* BCe$_2$Pt$_2$Rh$_4$ [P4/mmm]: ML-r²SCAN bulk modulus −V(∂P/∂V) 191 GPa
* O$_4$Rh$_2$Sr [Fd$\bar{3}$m]: ML-r²SCAN Fröhlich electron-phonon coupling parameter for holes 2.07
* CoNV$_2$Zn [P4/mmm]: ML-r²SCAN solar absorptance at zero transmittance 44.2 %
* Sc$_3$Te$_2$Y [Immm]: ML-r²SCAN+rVV10 ZPE 26.9 meV atom⁻¹
* Ca2Te3AuAs4 [P-4m2]: ML-r²SCAN elastic tensor component C$_{66}$ 15.7 GPa
* NiRh$_2$O$_4$ (nickel rhodite) [Fd$\bar{3}$m], (100) slab, from the bulk band edges: ML-HSE electron affinity χ 3.12 eV
* Cs$_6$O$_{12}$Os [R$\bar{3}$]: ML-r²SCAN predicted min. direct gap 0.43 eV
* GaLi$_2$Ni$_2$Sn [Pmn2$_1$]: ML-r²SCAN interband part of Im ε(ω) at a photon energy of 5 eV 6.73